# Output of a DFT surrogate for known or invented materials (not calculations)

1. cubic CaS(100) with a cubic PtSn₂(111) overlayer, fit 2: ML-r2SCAN+rVV10 (remark: this method failed a lab check) work of separation (WoS) 0.48 J m-2
2. amorphous Ti76Si24 oxynitride with 12% N: an ML model of a learned potential mass density ρm 3.83 g cm⁻³
3. Ba4Ti3S10 in I4/mmm, (001) surface, from the bulk band edges: ML-r2SCAN+rVV10 valence band maximum below the vacuum level 4.05 eV
4. 6H-SiC(0001̄)–IrGa interface: ML-r2SCAN with HSE06 band edges (remark: this method failed a lab check) electron Schottky barrier 1.11 eV
5. Zn₀.₈₁₂₅Mg₀.₁₈₇₅Se₀.₁₈₇₅Te₀.₈₁₂₅/In₀.₈₇₅Al₀.₁₂₅As₀.₉₃₇₅Sb₀.₀₆₂₅ heterostructure, pseudomorphic on InP(001): ML-HSE06 + SOC (remark: this method failed a lab check) CBO (In₀.₈₇₅Al₀.₁₂₅As₀.₉₃₇₅Sb₀.₀₆₂₅ relative to Zn₀.₈₁₂₅Mg₀.₁₈₇₅Se₀.₁₈₇₅Te₀.₈₁₂₅) -1.20 eV
6. C₂H₁₂Br₄HgN₆ in C2/c: ML-r2SCAN+rVV10 hole eff. mass 4.3 mₑ
7. SrBi2O4 in C2/c, Ho on Sr's site: ML-r2SCAN with HSE06 band edges (remark: further charges may be stable; 4f levels left out) E(+1/0) - E_VBM 3.57 eV
8. Sc₆SiS₅ in C2/m: ML-r²SCAN ωp 4.69 eV
9. Na₄Li₁₁Sr₈CuSi₈O₃₂ in I4̄, v_Cu⁰ defect, copper chemical potential at its upper limit: ML-r²SCAN defect formation energy -0.02 eV
10. CdGeAsN in I2₁2₁2₁, v_As defect: ML-HSE06 (remark: further charges may be stable) E(0/-1) - E_VBM 0.54 eV
11. CuBe2GaTe4 in Cc: ML-r2SCAN+rVV10 bulk modulus B0 59 GPa
12. P63mc CdS(11-20) on F-43m TaRuSb(110): ML-r2SCAN+rVV10 (remark: this method failed a lab check) work of separation (WoS) 1.68 J m-2
13. Cu₂ZnSiSe₂S₂ in Fmm2: ML-GW (G0W0@r2SCAN) predicted electronic band gap 1.68 eV
14. titanium(IV) oxide in I4₁/amd, Hᵢ defect: an ML model of the study of a defect (r2SCAN, against HSE06's band edges) (remark: further charges may be stable) E_form (mid-gap Fermi level, growth conditions favoring the defect) -0.49 eV
15. FePt₅Ga₆ in Immm: ML-r²SCAN predicted electronic band gap 0.00 eV
16. Imm2 Cu2SnTe3(010) on Fm-3m Li2O(111): ML-r2SCAN+rVV10 (remark: this method failed a lab check) work of separation (WoS) 0.23 J m-2
17. Ti₂BC (001) in Cmcm: ML-r²SCAN vacuum work function 3.76 eV
18. BrPt (001) in P4/nmm: ML-r²SCAN E_surf 0.08 J m-2
19. BeCd₃Hg₂Se₆ in Cc: ML-r2SCAN+rVV10 bulk modulus B0 56 GPa
20. CuAl₄Sb₃TeSe in Imm2, temperature: 300: ML-r²SCAN lattice contribution to the thermal conductivity at 300 K (directional average, single isotope per element, r2SCAN + BTE) 12.2 W/m·K
21. KLaGaTaO₆ (001) in P1: ML-r²SCAN E_surf 1.04 J m-2
22. Zr₄Cd₂N in Fd3̄m: ML-r2SCAN+rVV10 predicted electronic band gap 0.00 eV
23. ScIn₃S₆ in P3̄1c, N_S defect: ML-DD-RSH-CAM (remark: further charges may be stable) E(0/-1) - E_VBM 0.85 eV
24. InAs/In₀.₁₈₇₅Al₀.₈₁₂₅As₀.₅Sb₀.₅ heterostructure, pseudomorphic on GaSb(001): ML-HSE06 + SOC (remark: this method failed a lab check) VBO (InAs relative to In₀.₁₈₇₅Al₀.₈₁₂₅As₀.₅Sb₀.₅) -0.06 eV
25. Hf3Co2Ga in P4/mmm, (103) surface: ML-r²SCAN vacuum work function 4.20 eV
26. TiGeO₄ in I4₁/a: ML-r²SCAN static dielectric constant 29.1
27. CdC₄O₄ in I4₁/amd: ML-r²SCAN hole eff. mass 3.02 mₑ
28. single-layer MoSSe (S side down) contacted by Ni(100): ML-r2SCAN+rVV10 work of adhesion W_adh for rigid separation 1.79 J m-2
29. cubic GaAs(100) with a cubic CaTe(100) overlayer: ML-r2SCAN+rVV10 (remark: this method failed a lab check) work of separation (WoS) 0.63 J m-2
30. Ra₄GeTe₂ (211̄) in Cm: ML-r2SCAN+rVV10 E_surf 0.47 J m-2
31. Mg₂SnSiP₄ in I4̄, O_P defect: ML-r2SCAN with HSE06 band edges (remark: further charges may be stable) E(+1/0) - E_VBM 0.96 eV
32. MgGe₃N₄ in P2₁2₁2₁, v_Ge defect: ML-r2SCAN with HSE06 band edges (remark: further charges may be stable) E(0/-1) - E_VBM 1.75 eV